# A fitted model's guesses for real and hypothetical materials (not calculations)

ML-r²SCAN+rVV10 run on Li5Hg4PbSb3 [P-43m, No. 215] finished: ΔH_f = -0.3 eV/atom
ML-r2SCAN meta-GGA run on LaInSb2 [Pnma] finished: ΔH_f = -0.8 eV/atom
ML-r²SCANh run on CaTi5O11 [P2_1/c, No. 14] finished: ε_inf = 5.1
ML-r2SCAN meta-GGA run on Ti4WC4N [Cmcm, No. 63] finished: rigidity modulus = 218 GPa